Neither calculated nor measured, every value below is a machine-learned model's estimate of what the named method would find. Some random noise has been added.

Applied to Sb on a host lattice site and interstitial Nb on neighbouring sites in Ge, ML-HSE06 gives the binding energy (energy released when two neutral defects form a neutral pair) as about 0.7 eV.
In the ML-HSE06 description of a single Pt interstitial next to the Ni_i defect in bixbyite In2O3, the pair binding energy (neutral charge states, negative if unbound) is about 1.42 eV.
Our ML-r2SCAN estimate of the interface segregation energy (lowest-energy interface site minus semiconductor bulk site) for one Al atom in place of a host Si atom at the Si(110) face beneath a layer of Ru (remark: an idealized interface) is about -1.6 eV.
The ML-r2SCAN functional places the interface segregation energy (referenced to the dopant inside the semiconductor, negative if the best interface site attracts it) for the Zn_i defect in the interfacial region of amorphous Lu2O3/Ge(001) (remark: an idealized interface; a learned potential made the glass) at about -1.6 eV.
For a system consisting of one F atom in place of a host C atom and a single S atom replacing C side by side in 4H-SiC (remark: all defects neutral), the ML-HSE06 binding energy is 1.5 eV.
ML-HSE06 puts the complex binding energy (sum of the two neutral formation energies minus that of the neutral pair) for monolayer MoS2 with Ta at a site normally held by Mo sitting right next to Hf at a site normally held by Mo at about 0.8 eV.
When an overlayer of Ag(111) on C-ended tungsten carbide-type WC(0001) with an amount of N equivalent to 3/4 ML at the buried interface (remark: not checked against measurements) is treated with ML-r2SCAN, the relaxed work of adhesion is about 1.1 J/m2.
Question: For a single SeSb2V defect in germanium, what is the overall cluster binding energy (all species neutral, positive when more stable than the fully separated parts) in ML-HSE06? Answer: 5.4 eV.
